Values estimated by a neural network for known or invented materials:

According to ML-PBEsol+U, Sr3VCuF11 [C2] has a largest longitudinal d of 5 pC/N.

According to ML-r²SCAN+U+rVV10 and HSE06, NaFe3MoH3Pt3O10 [P1] has a largest longitudinal d of 7 pC/N.

According to ML-r²SCAN+rVV10 and r²SCAN, Ti3Ni4Bi4 [I-42m] has a largest longitudinal d of 6 pC/N.

At the ML-r²SCAN+rVV10 and r²SCAN level, CaZnTe3SeO6 [Pmn21] shows a largest longitudinal d of 21 pC/N.